Estimates from a network trained on simulations for known or invented materials (not first-principles results).

crystal  space group  system  theory  remark  IP [eV]
Sm2BeGa2O7  P-421m  (101) surface  ML-r²SCAN  4f levels left out  6.07
CHO(110) surface  C222₁  -  ML-r²SCAN  -  6.81
Ca₂Ge₂As₃N(101) surface  C2  -  ML-r2SCAN+rVV10  -  4.53
Ba₂PbNb₂O₈(101̄1) surface  R3̄m  -  ML-r²SCAN  -  5.11
Ca₃Mg₃B₂Sb₂N₄(121) surface  I4̄  -  ML-r2SCAN+rVV10  -  3.73
Na₇URe₃Br₂₂(101̄) surface  C2/m  -  ML-r2SCAN+rVV10  -  6.00
Rb₂ZnO₂(021) surface  Ibam  -  ML-r²SCAN  -  2.37
Na₆Mg₃BeAl₃F₂₃(100) surface  Pca2₁  -  ML-r²SCAN  -  8.13
CsCaBi(001) surface  P4/nmm  -  ML-r²SCAN  -  2.37
CaAsS3  P21/m  (001) surface  ML-r2SCAN+rVV10  -  6.24
TaF₅(101̄0) surface  P6₃/mmc  -  ML-r2SCAN+rVV10  -  10.27
Tl₂HgTeS(010) surface  P1̄  -  ML-r2SCAN+rVV10  -  4.54